# Learned estimates of DFT results for possibly hypothetical materials (not calculations)

Compound & Symmetry & Case & Theory & Remark & Result \\
\hline
interface of In$_{x}$Al$_{1-x}$P (x = 0.9375) with InP$_{1-x}$Sb$_{x}$ (x = 0.125), pseudomorphic on In$_{0.375}$Al$_{0.625}$As(001) & - & - & ML-HSE06+SOC & this method failed a lab check & CBO (InP$_{0.875}$Sb$_{0.125}$ relative to In$_{0.9375}$Al$_{0.0625}$P) -0.2 eV \\
Pt (100) contact to 1L-HfSe$_{2}$ & - & - & ML-r2SCAN+rVV10 & - & work of separation without relaxation 1.5 J/m² \\
Ni(Br) alloy at 750 K & - & - & ML-DFT (r2SCAN) & - & ΔG$_{seg}$ at grain boundaries -1.2 eV \\
c-BN (110)/Zr$_{5}$Si$_{3}$ interface & - & - & ML-r2SCAN with HSE06 band edges & this method failed a lab check & n-SBH 2.9 eV \\
interface of Ge with In$_{0.1875}$Al$_{0.8125}$As$_{0.875}$Sb$_{0.125}$, pseudomorphic on Ge(110) & - & - & ML-HSE06+SOC & this method failed a lab check & VBO (Ge relative to In$_{0.1875}$Al$_{0.8125}$As$_{0.875}$Sb$_{0.125}$) 0.7 eV \\
Be4MnO5 & P21 & O migration by the vacancy mechanism, charge: -2, path: the easiest & ML-r2SCAN on a learned potential's paths & - & migration energy barrier 1.7 eV \\
Ga$_{2}$CdCl$_{4}$ & Pmmm, orthorhombic & (112) facet & ML-r2SCAN+rVV10 & - & VBM depth below vacuum 6.2 eV \\
Mo$_{6}$SnTe$_{6}$ & C2/m, monoclinic & (10-1) facet & ML-r2SCAN+rVV10 & - & workfunction 4.8 eV \\
a-Ga$_{37}$Ge$_{33}$Si$_{30}$ & - & - & ML-r2SCAN+rVV10 & a learned potential made the glass & formation energy per atom 0.1 eV/atom \\
GaAlLu & Pnma, orthorhombic & - & ML-DFT (r2SCAN) & - & shear elastic modulus 58 GPa \\
interface of GaAs$_{1-x}$Sb$_{x}$ (x = 0.5) with In$_{0.25}$Al$_{0.75}$As$_{0.5625}$Sb$_{0.4375}$, pseudomorphic on In$_{0.3125}$Al$_{0.6875}$As$_{0.875}$Sb$_{0.125}$(001) & - & - & ML-HSE06+SOC & this method failed a lab check & VBO (GaAs$_{0.5}$Sb$_{0.5}$ relative to In$_{0.25}$Al$_{0.75}$As$_{0.5625}$Sb$_{0.4375}$) 0.3 eV \\
fluorite-structured CdF$_{2}$ (110) covered by Ni (001) & - & - & ML-r2SCAN+rVV10 with HSE06 band edges & - & n-SBH 0.5 eV \\